Estimated by a model fitted to DFT

Crystal & Theory & Remark & Work of separation [J/m²] \\
\hline
P-6m2 WC(10-10) on Im-3m Ta(111) & ML-estimated r²SCAN+rVV10 & - & 5.1 \\
orthorhombic InI(010)/trigonal GeO2(10-11) stack & ML-estimated r²SCAN+rVV10 & - & 0.8 \\
Fm-3m PtIn2(111) on R3m InSe(0001) & ML-estimated r²SCAN+rVV10 & this method failed a lab check: work of separation & 0.4 \\
MAX-phase Ti2GaN(0001)/hexagonal NbN(10-10) stack & ML-estimated r²SCAN+rVV10 & - & 5 \\
hexagonal Zr(10-10)/tetragonal Mo5Ge3(100) stack & ML-estimated r²SCAN+rVV10 & - & 3.7 \\
VC(110) (rock salt type) covered by V(110) & ML-estimated r²SCAN+rVV10 & this method has passed no lab check, and failed one on pairs that react & 6.2 \\
monoclinic BiO2(100)/cubic SiGe(110) stack & ML-estimated r²SCAN+rVV10 & - & 1.9 \\
tetragonal ThOTe(001)/rhombohedral KSmS2(0001) stack & ML-estimated r²SCAN+rVV10 & - & 0.2 \\
cubic MgAu(111)/hexagonal NbSe2(0001) stack & ML-estimated r²SCAN+rVV10 & - & 1.3 \\
YVO4(100) (zircon type) covered by Be(0001) & ML-estimated r²SCAN+rVV10 & this method failed a lab check: a work of adhesion's change between two substrates & 0.7 \\
cubic Ca(111)/tetragonal Ti2N(110) stack & ML-estimated r²SCAN+rVV10 & - & 1.8 \\
P63mc MoN(10-10) on Fm-3m BaS(100) & ML-estimated r²SCAN+rVV10 & this method failed a lab check: work of separation & 0.9 \\
Fd-3m LaMg2(111) on P63/mmc Ru(10-10) & ML-estimated r²SCAN+rVV10 & - & 3.8 \\
hexagonal Ti(10-11)/orthorhombic Ag2SeO4(001) stack & ML-estimated r²SCAN+rVV10 & this method failed a lab check: work of separation & 6.9 \\
Im-3m Nb(110) on Aem2 Bi2TeO5(100) & ML-estimated r²SCAN+rVV10 & this method failed a lab check: work of separation & 3.4 \\
cubic ZrRh3(111)/hexagonal BeO(0001)A stack & ML-estimated r²SCAN+rVV10 & this method failed a lab check: work of separation & 2 \\